| formula | space group | case | theory | remark | result |
|---|---|---|---|---|---|
| AgVB2O6 | Cmc2_1 | - | ML-r²SCAN+U | - | estimated energy band gap 1.70 eV |
| Ti2ZnN MAX phase | - | Zn_i diffusion, path: the easiest | ML-r²SCAN on a learned potential's paths | - | activation energy for migration 0.09 eV |
| NaBa2ReN4 | P321 | - | ML-r2SCAN | - | static εr 12.5 |
| TiSi2(001) (Fddd)/ScAlO3(110) contact | - | - | ML-r²SCAN+rVV10 with HSE06 band edges | this method failed a lab check | n-type Schottky barrier 2.27 eV |